YLaSiO5 (Pbca)
functional: ML-r²SCAN
energy spacing of the two uppermost valence bands: 0.00 eV

LaCo7N3 (P3m1)
functional: ML-r2SCAN+rVV10
interband ε2 at 5 eV: 7.7